Surrogate-model predictions

According to ML-HSE, the Ni-vacancy pair (Ni_i–Vac_Al) in aluminum nitride (AlN) has a binding energy (positive if they attract) (v_Al(0) + Ni_i(+1) → v_Al–Ni_i(+1)) of 3.1 eV. According to ML-HSE, Hf on In's site next to interstitial N in bixbyite In2O3 (Ia-3) has a binding energy (positive if they attract) (Hf_In(+1) + N_i(-1) → Hf_In–N_i(0)) of 1.03 eV. At the ML-estimated HSE level, the vacancy-P pair (VSi–PC) in 4H-silicon carbide (P63mc) (remark: shallow levels aren't counted) shows a transition level above valence band (0/-1) of 1.74 eV. At the ML-HSE level, the Cu-Mg pair (Cu_i–Mg_C) in cubic carbon (C) (Fd-3m) shows a binding energy (positive if they attract) (between neutral defects) of 4.75 eV. At the estimated HSE level, the O-W pair (O_i–W_In) in indium phosphide (InP) (remark: shallow levels aren't counted) shows a transition level above valence band (+1/0) of 1.27 eV. At the ML-predicted HSE level, the O-C pair (O_i–C_O) in monoclinic zirconia (remark: shallow levels aren't counted) shows a transition level above valence band (+2/0) of 3.42 eV. At the ML-estimated HSE level, the Si-Ca pair (SiGe–CaGe) in germanium (Ge) shows a binding energy (positive if they attract) (Ca_Ge(-2) + Si_Ge(0) → Ca_Ge–Si_Ge(-2)) of -0.02 eV. According to estimated r²SCAN, diffusion of the Li_Si-Vac_Si complex in silicon (Si) (q = +1) has a migration barrier of 1.37 eV. At the ML-estimated HSE level, Br_i migration in rutile tin dioxide (q = +3) shows a migration barrier of 1.08 eV. At the ML-HSE level, Si on O's site next to a vacancy of Hf in monoclinic HfO2 (P21/c) shows a binding energy (positive if they attract) (Si_O(+4) + v_Hf(-4) → Si_O–v_Hf(0)) of 6.54 eV. At the ML-estimated HSE level, the vacancy-Te pair (VLa–TeO) in A-lanthanum oxide shows a binding energy (positive if they attract) (Te_O(+4) + v_La(-1) → Te_O–v_La(+3)) of 5.93 eV. According to ML-predicted HSE, the Mg-C pair (MgSi–CSi) in β-silicon nitride has a binding energy (positive if they attract) (Fermi level at the conduction band's bottom) of -1.77 eV.